| Formula | Space group | Case | Method | Remark | Result |
|---|---|---|---|---|---|
| tetragonal La₁₀Y₃Mg₆Al₁₀Ru₂ | P4mm, No. 99 | - | ML-GGA-PBEsol | - | ρ(300 K) 115 μΩ-cm |
| elpasolite Cs₂KCoF₆(100) | - | - | ML-r²SCAN | - | ionization potential 5.15 eV |
| MgNb2NiF14 | Cmm2 | at 300 K | ML-r²SCAN | - | isotopically pure lattice thermal conductivity 1.32 W/(m·K) |
| La4IrPd2 | R-3m | (0001) surface | an ML model of the study of adsorption in HSE06 (starting from r²SCAN+rVV10's structures) | - | HSE06 adsorption energy of Cl -2.68 eV |
| orthorhombic Sc₂AlGaSeS | Pmmm, No. 47 | - | ML-r²SCAN | - | elastic shear modulus 49.0 GPa |
| tetragonal Ba₃Cd₂Sc₂P₂O₅ | I4/mmm, No. 139 | - | ML-r²SCAN | - | enthalpy of formation -2.52 eV per atom |
| triclinic Ca-Al-Zn-Ni compound Ca₄Al₄Zn₂Ni₉ | P1̄, No. 2 | - | ML-r²SCAN | - | enthalpy of formation -0.34 eV per atom |
| monoclinic actinium titanium oxide Ac₂Ti₂O₇ | C2/m, No. 12 | - | ML-HSE | - | enthalpy of formation -3.41 eV per atom |
| tetragonal BiOI(001) | P4/nmm, No. 129 | - | ML-r²SCAN+D4 | - | ionization potential 6.66 eV |
| PbSiC2 | R3m | - | ML-r²SCAN | - | optical permittivity ε_opt 9.5 |
| monoclinic Ti₄CH(001) | P2₁/c, No. 14 | - | ML-r²SCAN | - | E_surf 2.08 J/m² |
| film of Ta(100) (Im3̄m) on Cu₃PSe₄(110) (Pmn2₁) | - | - | ML-r²SCAN+rVV10 with HSE06 band edges | this method failed a lab check | barrier height ΦBn 0.69 eV |
| glassy Sb₆₃Si₁₃Te₂₄ | - | - | ML-r²SCAN with HSE06's shift | a learned potential made the glass; this method failed a lab check | predicted Tauc-plot optical bandgap 0.30 eV |
| triclinic Sn₁₀H₁₄N₂O₃ | P1̄, No. 2 | - | ML-r²SCAN+rVV10 | - | average electron effective mass 0.71 m₀ |
| film of Ag(110) (Fm3̄m) on Li₃TaO₄(001) (C2/c) | - | - | ML-r²SCAN+rVV10 with HSE06 band edges | this method failed a lab check | barrier height ΦBn 2.01 eV |
| triclinic Ag₂InGaTe₂Se₂ | P1, No. 1 | - | ML-HSE | - | predicted bandgap energy 1.21 eV |
| InAlAs₂(110)/Pd₂B interface | - | - | ML-r²SCAN | - | interfacial energy 0.44 J/m² |
| orthorhombic Na₃PSe₂S₂(110) | Pmn2₁, No. 31 | - | ML-r²SCAN+rVV10 | - | E_surf 0.33 J/m² |
| TiN(001) in contact with Mg₂SiO₄(100) (olivine structure) | - | - | ML-r²SCAN+rVV10 with HSE06 band edges | - | barrier height ΦBn 2.12 eV |
| orthorhombic Ba-Co-Ga compound BaCo₂Ga₃ | Cmcm, No. 63 | - | ML-r²SCAN | - | elastic shear modulus 42.8 GPa |
| orthorhombic Na₂ZnPo₂ | Ibam, No. 72 | - | ML-r²SCAN+rVV10 | - | elastic shear modulus 9.4 GPa |
| Ga₀.₈₇₅In₀.₁₂₅As/Hg₀.₆₈₇₅Zn₀.₃₁₂₅S₀.₇₅Se₀.₂₅ on a (001) In₀.₂₅Al₀.₇₅As substrate | - | - | ML-HSE06 with spin–orbit coupling | this method failed a lab check | band offset VBM(In₀.₁₂₅Ga₀.₈₇₅As) − VBM(Hg₀.₆₈₇₅Zn₀.₃₁₂₅S₀.₇₅Se₀.₂₅) 0.64 eV |
| Pd2SeS | P2/m | - | ML-r²SCAN+rVV10 | - | incompressibility 101 GPa |
| monoclinic Hf-Pt-Ni compound Hf₂Pt₅Ni₃ | P2/m, No. 10 | - | ML-r²SCAN | - | predicted bandgap energy 0.00 eV |